Surrogate-model predictions

Task: estimate the ML-estimated HSE06 result for arsenic at an oxygen site paired with an oxygen atom occupying a nitrogen site in orthorhombic Si2N2O.
Answer: neutral binding energy 3.35 eV

Q: What does surrogate HSE06 give for the O_Sb-K_i complex in zinc-blende GaSb (space group F-43m)?
A: The binding energy with pair and constituents neutral is 1.13 eV.

Q: What does ML-estimated HSE06 give for the Al_Ge-Te_Ge complex in diamond-cubic Ge (space group Fd-3m)?
A: The binding energy associated with Al_Ge(-1) + Te_Ge(+2) → Al_Ge–Te_Ge(+1) is 0.84 eV.

Q: What does estimated HSE06 give for substitutional P on the O site in the first coordination shell of W substituting for Hf in m-HfO2?
A: The binding energy for P_O(-1) + W_Hf(-1) + e⁻ → P_O–W_Hf(-3) is 0.74 eV.

Task: estimate the ML-predicted HSE06 result for Fe on the Al sublattice directly beside the Lu-on-Al substitution in corundum (Al2O3).
Answer: complex binding energy with E_F at the valence band's top -0.17 eV

Q: What does surrogate HSE06 give for Be on Si's site next to Ca on Si's site in α-quartz SiO2 (space group P3221)?
A: The energy released by the reaction Be_Si(0) + Ca_Si(+1) → Be_Si–Ca_Si(+1) is 3.21 eV.

Task: estimate the estimated HSE06 result for the nearest-neighbour pair of an interstitial Cl atom and a single Be interstitial in cubic GaAs.
Answer: pair binding energy at total charge +3 -0.18 eV

Task: estimate the ML-estimated HSE06 result for substitutional magnesium on the tungsten sublattice paired with a magnesium atom occupying a tungsten site in tungstenite (WS2) (space group P63/mmc).
Answer: binding energy for all-neutral constituents 1.59 eV

Task: estimate the surrogate HSE06 result for C substituting for O and an extra Li atom between lattice sites side by side in wurtzite BeO.
Answer: energy released by the reaction C_O(+4) + Li_i(+1) → C_O–Li_i(+5) -2.07 eV

Q: What does estimated HSE06 give for a nearest-neighbor pair of interstitial Be and W at a Zr site in monoclinic ZrO2 (space group P21/c)?
A: The binding energy associated with W_Zr(+2) + Be_i(+2) → W_Zr–Be_i(+4) is -0.43 eV.

Q: What does surrogate HSE06 give for the I_C-Pd_C complex in diamond (C)?
A: The energy gain upon I_C(+2) + Pd_C(0) → I_C–Pd_C(+2) is 3.57 eV.

Q: What does ML-predicted HSE06 give for In at a site normally held by B as a nearest neighbour of the In-on-B substitution in hexagonal BN?
A: The binding energy (positive if they attract) (Fermi level at the valence band's top) is 0.23 eV.